Estimates, from a fitted model

# ML-estimated band gap [eV]; ML-estimated formation enthalpy [eV/at.]; ML-estimated linear thermal expansivity [×10⁻⁶ K⁻¹]
Cs2VAgTe4 [Fddd] = 0.9, -0.69, 26.2
Ag₄TeSe = 0.14, -0.12, 18.8
Na₂TeBr₆ = 2.3, -1.02, 36.2
Ba₁.₅₈₇₆Sr₀.₁₇₆₄F₂.₅₂₉Br = 7.3, -3.79, 25.0
VTa₃TlCl₁₁ = 1.2, -1.45, 19.7
Rb₀.₂₆Cs₀.₇₄PbI₃ = 1.9, -1.05, 34.2
Hf₃Be₃GeO₁₁ = 6.0, -3.29, 5.4
Sc₁₀S₁₄O = 2.2, -2.29, 10.5
Cu1.5Ag0.5ZnSnS4 = 1.5, -0.56, 9.0
AsC₃Cl₃H₉OTl = 3.5, -0.40, 29.5
Cs₃BiSe₃ = 1.9, -1.11, 29.3
Zn₂In₆Te₃Se₈ = 1.7, -0.63, 9.1
Cd₆O₅Br₂ = 2.6, -1.28, 12.8
BaMgO3 [Pnma] = 4.3, -2.52, 14.9
SrNb₂V₁.₂As₀.₈O₁₁ = 2.5, -2.62, 5.5
Nd₂VHO₅ = 1.9, -3.04, 10.0
AgNbS₃ = 0.8, -0.77, 12.7
Ba2SrS3 = 3.9, -2.41, 14.0
In₀.₅As₁.₅Bi₄Pb₄S₁₃ [Pbam, #55] = 1.2, -0.40, 15.6
Cu₂CoSiSe₄ = 1.6, -0.39, 9.1
Nb2PdO6 = 1.7, -2.35, 6.4
Zn₀.₅₆₂₅Cd₀.₁₈₇₅Ag₀.₂In₂.₁Te₄ = 1.0, -0.43, 9.7
Sr2GeTe2S2 = 1.5, -1.39, 16.4
Cs1.8Na0.2Hg3Ge2S8 [C2] = 2.7, -0.66, 18.8
Ga₁.₈Sb₀.₂Te₀.₃ = 0.8, -0.14, 14.9
Ag₁.₉Na₀.₁TeO₃ = 2.8, -0.74, 19.1
MgIn₂Te₃As₄O₂₃ = 3.7, -1.52, 8.8
Dy₆Mo₀.₀₅W₀.₉₅O₁₂ = 3.5, -3.58, 8.7
Li1.7Na0.3Cd3Se4O12 = 4.8, -1.33, 18.8
Ag₀.₉₈Cu₀.₀₂BiI₄ = 1.6, -0.37, 25.8
YMg₃P₃ = 1.5, -1.08, 10.7
ErCuSe₂BrO₆ = 2.6, -1.58, 14.0